# Learned estimates of DFT results for known or invented materials

Calculations on rhombohedral SrPdF6 (strontium palladium fluoride) (R-3) with ML-DFT (r2SCAN) yield an electronic permittivity of 2.60. Calculations on monoclinic AgTeO2(NO3) (C2/c) with ML-DFT (r2SCAN) yield an electronic permittivity of 4.23. Calculations on orthorhombic SrLaLiSe2S (Cmcm) with ML-r2SCAN and r2SCAN+rVV10 yield an electronic permittivity of 5.39. With ML-hybrid DFT (HSE06), we obtain for Ho(SO4)(OH) (P21/c) an electronic permittivity of 2.88. With ML-r2SCAN+U and HSE06, we obtain for triclinic Nb2Si4O7(PO4)4 (P-1) an electronic permittivity of 2.65. With ML-hybrid DFT (HSE06), we obtain for tetragonal LaAgSb2O5 (P422) an electronic permittivity of 4.79. With ML-DFT (r2SCAN), we obtain for monoclinic KMgGaSe3 (potassium magnesium gallium selenide) (Cc) an electronic permittivity by r2SCAN of 4.59. With ML-DFT (r2SCAN), we obtain for orthorhombic Al2GaSbN4 (Pmn21) an electronic permittivity of 5.87. Calculations on monoclinic Li3Sb3Se2S4 (C2) with ML-DFT (r2SCAN) yield an electronic permittivity of 9.0. Calculations on monoclinic K12CrFe2Br16Cl2 (P21) with ML-hybrid DFT (HSE06) yield an electronic permittivity of 2.68. Calculations on monoclinic Fr2BeSnS5 (francium beryllium tin sulfide) (P21/c) with ML-HSEsol yield an electronic permittivity of 3.94. With ML-hybrid DFT (HSE06), we obtain for trigonal CeMgNb2O8 (cerium magnesium niobium oxide) (P-3m1) an electronic permittivity of 3.71.